Estimated by a model fitted to DFT

Crystal; Method; Remark; Result
Pnma MoGe2(100) on Cmcm TiSi2(010); ML-predicted r2SCAN+rVV10; -; work of interfacial separation 3.16 J m⁻²
La2BiO2(101) on CuSe2(010); ML-predicted r2SCAN+rVV10; -; work of interfacial separation 1.47 J m⁻²
ScSe(100) on CsPbF3(100); ML-predicted r2SCAN+rVV10; this method failed a lab check: work of separation; work of interfacial separation 0.55 J m⁻²
NiS(02-21) on MoP(10-10); ML-predicted r2SCAN+rVV10; -; work of interfacial separation 1.47 J m⁻²
KNdS2(0001) on MgO(100); ML-predicted r2SCAN+rVV10; -; work of interfacial separation 0.22 J m⁻²
Nb2AlC(0001) on SrAg5(0001); ML-predicted r2SCAN+rVV10; -; work of interfacial separation 2.95 J m⁻²
CuZn(110)/Sn-terminated SrSnO3(010); ML-predicted r2SCAN+rVV10; this method failed a lab check: a work of adhesion's change between two substrates; work of separation (WoS) 1.56 J m⁻²
Os(10-11) on CuS(0001); ML-predicted r2SCAN+rVV10; -; work of interfacial separation 2.93 J m⁻²
Nb3Sn(100) on NiS(11-20); ML-predicted r2SCAN+rVV10; -; work of interfacial separation 3.53 J m⁻²
TiSe(10-10) on Nb3Al2C(100); ML-predicted r2SCAN+rVV10; -; work of interfacial separation 2.47 J m⁻²
Co2MnAl(100) on Ag(100); ML-predicted r2SCAN+rVV10; -; work of interfacial separation 3.14 J m⁻²
HfTe5(010) on La3TaO7(110); ML-predicted r2SCAN+rVV10; this method failed a lab check: work of separation; work of interfacial separation 0.39 J m⁻²
P42/mnm CoGa3(001) on Fm-3m Ag(100); ML-predicted r2SCAN+rVV10; -; work of interfacial separation 2.14 J m⁻²
NbO(100) on Y2Si2O7(110); ML-predicted r2SCAN+rVV10; this method failed a lab check: work of separation; work of interfacial separation 1.51 J m⁻²
Fd-3m Si(110) on P21/c LaTaO4(100); ML-predicted r2SCAN+rVV10; -; work of interfacial separation 1.26 J m⁻²
CuInSe2(101) on MgSb2O6(101); ML-predicted r2SCAN+rVV10; -; work of interfacial separation 0.73 J m⁻²
Cd(10-11) on cubic SrZrO3(110); ML-predicted r2SCAN+rVV10; this method failed a lab check: work of separation; work of interfacial separation 0.71 J m⁻²
I4/m Zr5Te4(100) on Fm-3m Rb2S(110); ML-predicted r2SCAN+rVV10; this method failed a lab check: work of separation; work of interfacial separation 0.49 J m⁻²
F-43m GaN(100) on F-43m InSb(100); ML-predicted r2SCAN+rVV10; -; work of interfacial separation 2.43 J m⁻²
MoP2(010) on ZrN(100); ML-predicted r2SCAN+rVV10; -; work of interfacial separation 1.85 J m⁻²
ZrN(100) on SrMg2As2(0001); ML-predicted r2SCAN+rVV10; this method failed a lab check: work of separation; work of interfacial separation 0.98 J m⁻²
Pm-3m TiRe(110) on P63/mmc NiSb(10-11); ML-predicted r2SCAN+rVV10; -; work of interfacial separation 3.61 J m⁻²
NiGe(001) on ZnF2(100); ML-predicted r2SCAN+rVV10; this method failed a lab check: work of separation; work of interfacial separation 0.68 J m⁻²
Mo3Si(110) on CeO2(110); ML-predicted r2SCAN+rVV10; this method failed a lab check: work of separation; work of interfacial separation 2.89 J m⁻²
RuAl(111) on Sn(110); ML-predicted r2SCAN+rVV10; -; work of interfacial separation 3.74 J m⁻²
P63/mmc Ho(0001) on I41/amd WB(001); ML-predicted r2SCAN+rVV10; -; work of interfacial separation 3.83 J m⁻²
Mg3Nb6O11(0001) on 4H SiC(10-10); ML-predicted r2SCAN+rVV10; -; work of interfacial separation 2.24 J m⁻²
Nb2O5(001) on AlN(10-10); ML-predicted r2SCAN+rVV10; -; work of interfacial separation 1.6 J m⁻²
Pm-3m SrTl(110) on I-4 BAsO4(100); ML-predicted r2SCAN+rVV10; this method failed a lab check: work of separation; work of interfacial separation 1.01 J m⁻²
CoSi2(110) on CoPt(001); ML-predicted r2SCAN+rVV10; -; work of interfacial separation 4.26 J m⁻²
CdSnAs2(100) on YCuO2(11-22); ML-predicted r2SCAN+rVV10; -; work of interfacial separation 0.89 J m⁻²
Zr(0001)/CaTiO3(001); ML-predicted r2SCAN+rVV10; this method failed a lab check: a work of adhesion's change between two substrates; work of separation (WoS) 2.39 J m⁻²